Surrogate-model predictions

I41/amd YSi2(103) on P-3m1 Ho2O2Se(0001) | ML-predicted r2SCAN+rVV10 (remark: this method failed a lab check: work of separation) | ideal work of separation (W_sep) 1.12 J m⁻²
interface between V(110) and Si-terminated La₂SiO₅(010) | ML-predicted r2SCAN+rVV10 (remark: this method failed a lab check: a work of adhesion's change between two substrates) | separation work 1.62 J m⁻²